Machine-learning estimates for possibly hypothetical materials (not simulated directly).

[ML-r2SCAN+rVV10] amorphous In17.2Sn13.4Ga6.7O62.7 (remark: a learned potential made the glass): mass density = 6.5 g/cm³
[ML-r2SCAN+rVV10] Fm-3m ZrN(100) on I-42d ZnSnSb2(100) (remark: this method failed a lab check): work of separation W_sep = 1.2 J/m²
[ML-r2SCAN] Ba2LaAg5S6 (space group C2/m), neutral Ba vacancy, Ba-rich: defect formation enthalpy ΔHf = 6.6 eV
[ML-r2SCAN+rVV10 with HSE06 band edges] TaP(103)/BiFeO3(11-20) (remark: this method failed a lab check): electron barrier height = 1.0 eV
[ML-r2SCAN] BaAg3S3 (space group R-3): estimated band gap = 0.0 eV
[ML-r2SCAN] Ra4Ba3O7 (space group Immm), Ba–Ra antisite pair, charge: 0: swap energy ΔE_swap for two nearby atoms = -0.3 eV
[ML-r2SCAN] amorphous HfSiO4 with a Ca3V overlayer (remark: a learned potential made the glass): unrelaxed work of adhesion = 2.8 J/m²
[ML-PBEsol] Ta5Si4 (space group P21/c): electrical resistivity at 300 K = 60 μΩ cm
[ML-r2SCAN with HSE06's shift] amorphous Si20Ga31Sb19Te30 (remark: a learned potential made the glass; this method failed a lab check): estimated Tauc optical gap = 0.6 eV
[ML-r2SCAN] Cr5Ba5O14 (11-20) surface (space group P-3m1): WF = 3.8 eV
[ML-r2SCAN] LaRh3 on a SiGe(110) substrate: interfacial energy γ = -1.2 J/m²
[ML-r2SCAN+rVV10 with HSE06 band edges] ZnGa2O4(100)/CuInO2(01-12) junction: VBO (ZnGa2O4 relative to CuInO2) = -2.7 eV
[ML-r2SCAN+rVV10] amorphous Bi22Y18O60 (remark: a learned potential made the glass): energy of formation = -2.4 eV per atom
[ML-r2SCAN+rVV10 with HSE06 band edges] Au(001) on TiO2-ended SrTiO3(001) (cubic perovskite structure): electron barrier height = 0.7 eV
[ML-r2SCAN] amorphous Al2O3 with a largely disordered HfIr overlayer (remark: a learned potential made the glass; this method failed a lab check): WF_eff = 3.9 eV
[an ML model of a dielectric-dependent hybrid with spin–orbit coupling] β-AlGaO3/β-Al0.25In0.25Ga1.5O3 heterojunction, coherently strained to (010)-oriented β-AlGaO3 (remark: this method failed a lab check): VBO (β-AlGaO3 relative to β-Al0.25In0.25Ga1.5O3) = -0.1 eV
[ML-HSE06] Cd2HgO3 (space group R-3m), Br at the O position (remark: further charges may be stable): transition level ε(+/0) measured from the VBM = 1.3 eV
[ML-r2SCAN] GaCu2LaBa2O7 (space group Ima2): modulus of rigidity = 56 GPa
[ML-r2SCAN+rVV10 with HSE06 band edges] cubic C(110)/monoclinic BiVO4(010) junction: VBO (C relative to BiVO4) = 1.0 eV
[ML-r2SCAN] La4Ga2AgGe (space group C2/m): plasma energy = 2.0 eV
[an ML model of the study of adsorption in HSE06+D4 (starting from r2SCAN's structures)] Zr (zirconium) (space group Pm-3n), (1 0 0) surface: adsorption energy ΔE_H calculated with HSE06+D4 = -1.2 eV
[ML-r2SCAN] Ba19In8N7 (space group Cmcm) (remark: without LO-TO splitting): highest phonon wavenumber at q = 0 (without LO–TO splitting) = 402 cm^-1
[ML-r2SCAN] Pd7MoMn4ZrCa (space group Pmma): plasma energy = 2.8 eV
[ML-DD-RSH-CAM] SnCsSe2S (space group P-1), antisite Se on the Cs sublattice (remark: further charges may be stable): transition level ε(0/-) measured from the VBM = 1.4 eV